YNbO4 (yttrium niobate) (No. 88), C-on-O substitution
functional: ML-HSE
remark: further charges may be stable
(1-/0) CTL above the VBM: 3.27 eV

In4As3P (No. 215), C-on-P substitution
functional: ML-HSE
remark: further charges may be stable
(1-/0) CTL above the VBM: 0.03 eV

Na5EuTaP4 (No. 9), vanadium-on-Eu substitution
functional: ML-HSE
remark: further charges may be stable
(1-/0) CTL above the VBM: 1.41 eV

BaMg2Sb2 (P-3m1), Ba vacancy
functional: ML-HSE
remark: further charges may be stable
(1-/0) CTL above the VBM: 0.03 eV

TaRuAs (No. 216), Sn-on-As substitution
functional: ML-r²SCAN with HSE06 band edges
remark: further charges may be stable
(1-/0) CTL above the VBM: 0.00 eV

Ca3InBP6Pt3O24 (No. 2), Ca on the P site
functional: ML-r²SCAN with HSE06 band edges
remark: further charges may be stable
(1-/0) CTL above the VBM: 0.85 eV

YZrO4 (No. 88), vacant Zr site
functional: ML-r²SCAN with HSE06 band edges
remark: further charges may be stable
(1-/0) CTL above the VBM: 1.57 eV

Cu2ZnGeS4 (CZGS) (No. 121), P-on-S substitution
functional: ML-DD-RSH-CAM
remark: further charges may be stable
(1-/0) CTL above the VBM: 1.24 eV